Surrogate-model predictions

R32 Ni3S2(21-31) on F-43m CdS(110) by ML-estimated r2SCAN+rVV10 (remark: this method failed a lab check: work of separation) → work of separation 0.44 J/m²
P41212 Ti5Si4(001) on F-43m ScAuSn(100) by ML-estimated r2SCAN+rVV10 (remark: this method failed a lab check: work of separation) → work of separation 2.79 J/m²
hexagonal WC(11-20)/cubic LaNi₂(111) stack by ML-estimated r2SCAN+rVV10 → work of separation 3.59 J/m²
P-3m1 Sc2C(10-10) on R3m MoS2(0001) by ML-estimated r2SCAN+rVV10 (remark: this method failed a lab check: work of separation) → work of separation 1.74 J/m²
fcc Pb(110)/tetragonal Hf₃Si₂(110) stack by ML-estimated r2SCAN+rVV10 → work of separation 2.45 J/m²
cubic NbC(100)/SiO₂(001) [P4₁2₁2] stack by ML-estimated r2SCAN+rVV10 (remark: this method failed a lab check: work of separation) → work of separation 1.42 J/m²
hexagonal NbN(10-10)/tetragonal MnIr(110) stack by ML-estimated r2SCAN+rVV10 → work of separation 3.11 J/m²
Os(0001) coating on ZrSi₂(001) (C49 structure) by ML-estimated r2SCAN+rVV10 (remark: this method has passed no lab check, and failed one on pairs that react) → work of separation 4.07 J/m²
tetragonal Ti₅Te₄(110)/tetragonal TiGa₃(112) stack by ML-estimated r2SCAN+rVV10 → work of separation 1.28 J/m²
Fm-3m YH2(110) on R-3m Bi2Se3(0001) by ML-estimated r2SCAN+rVV10 (remark: this method failed a lab check: work of separation) → work of separation 1.12 J/m²
fcc Pd(111)/hexagonal Ru(10-10) stack by ML-estimated r2SCAN+rVV10 → work of separation 4.73 J/m²
hexagonal Ho(10-10)/orthorhombic NbB(111) stack by ML-estimated r2SCAN+rVV10 → work of separation 3.68 J/m²
hexagonal C(0001)/rhombohedral Bi₄Se₃(0001) stack by ML-estimated r2SCAN+rVV10 → work of separation 0.32 J/m²
tetragonal MoSi₂(001)/trigonal MgO₂H₂(0001) stack by ML-estimated r2SCAN+rVV10 (remark: this method failed a lab check: work of separation) → work of separation 0.43 J/m²
CaCu5-type YCo₅(0001)/hexagonal Zr₅Al₃C(0001) stack by ML-estimated r2SCAN+rVV10 → work of separation 4.35 J/m²
η′-Cu₆Sn₅(110)/tetragonal Ni₃P(101) stack by ML-estimated r2SCAN+rVV10 → work of separation 2.34 J/m²
Cu₃Au(111) coating on ZrC(001) (rock salt structure) by ML-estimated r2SCAN+rVV10 (remark: this method has passed no lab check, and failed one on pairs that react) → work of separation 2.18 J/m²
cubic TaIr₃(110)/cubic Si(110) stack by ML-estimated r2SCAN+rVV10 (remark: this method failed a lab check: work of separation) → work of separation 5.06 J/m²
hexagonal CdS(11-20)/SiO₂(001) [P4₁2₁2] stack by ML-estimated r2SCAN+rVV10 → work of separation 1.5 J/m²
tetragonal Nb₅Se₄(110)/orthorhombic Cr₃C₂(101) stack by ML-estimated r2SCAN+rVV10 → work of separation 2.16 J/m²
cubic Mo₃Ga(100)/tetragonal Nb₅Si₃(100) stack by ML-estimated r2SCAN+rVV10 → work of separation 4.77 J/m²
I4/m Nb5Se4(110) on Pnma TiSi(001) by ML-estimated r2SCAN+rVV10 → work of separation 1.51 J/m²
bcc K(110)/α-CdP₂(100) stack by ML-estimated r2SCAN+rVV10 (remark: this method failed a lab check: work of separation) → work of separation 0.66 J/m²
Ru(0001) coating on NiGe(111) (MnP structure) by ML-estimated r2SCAN+rVV10 (remark: this method has passed no lab check, and failed one on pairs that react) → work of separation 3.89 J/m²
monoclinic As₂Te₃(001)/columbite CaNb₂O₆(100) stack by ML-estimated r2SCAN+rVV10 → work of separation 0.35 J/m²
fcc Pt(110)/orthorhombic Nb₃B₄(001) stack by ML-estimated r2SCAN+rVV10 → work of separation 5.5 J/m²
Sn(100) on B-ended MgB2(0001) (aluminium diboride structure) by ML-estimated r2SCAN+rVV10 (remark: this method has passed no lab check, and failed one on pairs that react) → work of separation 2.3 J/m²
tetragonal Hf₃Si₂(100)/orthorhombic NiSi(001) stack by ML-estimated r2SCAN+rVV10 → work of separation 3.71 J/m²
cubic TiRu(100)/trigonal InSiTe₃(0001) stack by ML-estimated r2SCAN+rVV10 (remark: this method failed a lab check: work of separation) → work of separation 2.23 J/m²
tetragonal InBi(001)/cubic HoTe(100) stack by ML-estimated r2SCAN+rVV10 → work of separation 0.7 J/m²
cubic MgPd(100)/rock-salt NaI(100) stack by ML-estimated r2SCAN+rVV10 (remark: this method failed a lab check: work of separation) → work of separation 0.85 J/m²
orthorhombic PdGe(011)/orthorhombic ScGe₂(001) stack by ML-estimated r2SCAN+rVV10 → work of separation 1.76 J/m²